Surrogate-model predictions

{"formula": "film of cubic NdB6(111) on trigonal Ti2O(10-10)", "xc": "ML-predicted r2SCAN+rVV10", "work of separation (WoS) [J/m²]": 4.03}
{"formula": "Ta2C(01−11)–Li(110) interface", "xc": "ML-predicted r2SCAN+rVV10", "remark": "this method has passed no lab check, and failed one on pairs that react", "interfacial cleavage energy [J/m²]": 2.1}